Compound	Space group	Case	Method	Remark	Result
orthorhombic ScNbB4	#71	-	ML-r2SCAN	-	average linear thermal expansion coefficient at room temperature 5.3 ×10⁻⁶ K⁻¹
a-Ta0.37Y0.36Si0.27O2	-	-	ML-r2SCAN	a learned potential made the glass	formation energy per atom (ΔEf) -3.25 eV per atom
triclinic V3O5	#2	-	ML-r²SCAN+U	-	predicted energy band gap 0.40 eV
rhombohedral LaSCl	#166	(0001) surface plane, from the bulk band edges	ML-HSE06	-	ionization potential 7.44 eV
K2Cd(SeO3)2	R-3m	-	ML-r2SCAN	-	optical dielectric constant 3.00
monoclinic InAlP2	#8	In/Al site exchange, charge: 0	ML-r2SCAN	-	formation energy of a pair of neighbouring anti-site defects -0.08 eV
cubic LiNi2Au	#225	-	ML-r2SCAN	-	predicted energy band gap 0.00 eV
IrSn2/Ga2AsP (110) stack	-	-	ML-r2SCAN	-	γ_int 0.96 J/m^2
monoclinic Fr6HBr2Cl3	#12	-	ML-r²SCAN+rVV10	-	electron band mass 0.50 mₑ
cubic Ra2ScSbO6	#225	(111) surface plane, from the bulk band edges	ML-r2SCAN	-	ionization potential 3.75 eV
CaSnO3/SrSnO3 heterojunction, pseudomorphic on Ba0.5Ca0.5SnO3(001)	-	-	an ML model of a dielectric-dependent hybrid + spin-orbit coupling	this method failed a lab check	conduction-band offset (SrSnO3 minus CaSnO3) -0.26 eV
1L-α-In2Se3 (octahedral In down) on a Co (0001) electrode	-	-	ML-r²SCAN+rVV10	-	Wad (unrelaxed) 2.21 J/m^2
orthorhombic AuSb2	#58	-	ML-r2SCAN	-	modulus of elasticity in shear 23.8 GPa
tetragonal Cu2HgGeS4 (103) on a hexagonal MoSe2 (0001) substrate	-	-	ML-r²SCAN+rVV10	this method failed a lab check	interface separation energy 0.28 J/m^2
triclinic Au2B2Se3S	#2	-	ML-r2SCAN	-	E_f -0.11 eV per atom
monoclinic Fe3Sn6Ge	#12	-	ML-r2SCAN	-	modulus of elasticity in shear 29.5 GPa
triclinic C18H18Cl2F4N2Pb	#2	-	ML-r²SCAN+rVV10	-	bulk modulus B0 13.7 GPa
sulfur in ruthenium at 750 K	-	-	ML-r2SCAN	-	ΔG_seg (bulk → GB) -1.64 eV
triclinic Sr2Fe(BO3)2	#2	-	ML-HSE06	-	optical dielectric constant 3.14
a-Si0.6Al0.24Y0.16O1.8	-	-	ML-r2SCAN	a learned potential made the glass	formation energy per atom (ΔEf) -3.10 eV per atom
hexagonal Ce3ZnAlS7	#173	(10-11) surface plane	an ML model of the study of adsorption in HSE06 (starting from r²SCAN+rVV10's structures)	-	O adsorption energy (HSE06) 0.10 eV
Fe3Co	P63/mmc	(20-21) surface	ML-r2SCAN	-	γ_surf 2.44 J/m^2
rhombohedral Zn2MnSnO6	#146	-	ML-r²SCAN+U	-	bulk modulus B0 198 GPa
orthorhombic Ba2BeBiSb	#36	-	ML-HSE06	-	predicted energy band gap 0.75 eV